tetragonal La2TiZnP2O2 in P-4m2 / ML-DFT-r2SCAN / free-carrier plasma frequency: 2.04 eV
tetragonal ZnNa2B6 in P4/mmm, tetragonal / ML-DFT-r2SCAN / free-carrier plasma frequency: 4.49 eV
In13Bi3 in Amm2 / ML-DFT-r2SCAN / free-carrier plasma frequency: 5.41 eV
BaRh<sub>4</sub>O<sub>8</sub> in R-3m, no. 166 / ML-DFT-r2SCAN / free-carrier plasma frequency: 0.97 eV
Ca<sub>7</sub>La<sub>3</sub>Ag<sub>8</sub>Ru in P2/c, no. 13 / ML-DFT-r2SCAN / free-carrier plasma frequency: 2.41 eV
Ti<sub>2</sub>MoAs<sub>5</sub> in P-3, no. 147 / ML-r2SCAN+rVV10 / free-carrier plasma frequency: 2.21 eV
ScCr<sub>3</sub>B<sub>4</sub> in Pmm2, no. 25 / ML-DFT-r2SCAN / free-carrier plasma frequency: 1.80 eV
AgGaFe2 in C2/c / ML-DFT-r2SCAN / free-carrier plasma frequency: 5.14 eV
Sc<sub>11</sub>Sn<sub>2</sub>Ge<sub>4</sub>AsRh<sub>3</sub> in I4/mcm, no. 140 / ML-DFT-r2SCAN / free-carrier plasma frequency: 1.58 eV
Ca<sub>2</sub>RhGa<sub>12</sub> in C2/m, no. 12 / ML-DFT-r2SCAN / free-carrier plasma frequency: 4.41 eV
SrTi<sub>2</sub>Al<sub>3</sub>Ga<sub>2</sub>Ir<sub>3</sub> in P1, no. 1 / ML-DFT-r2SCAN / free-carrier plasma frequency: 2.37 eV
NiZnPdS<sub>4</sub> in Imma, no. 74 / ML-DFT-r2SCAN / free-carrier plasma frequency: 1.17 eV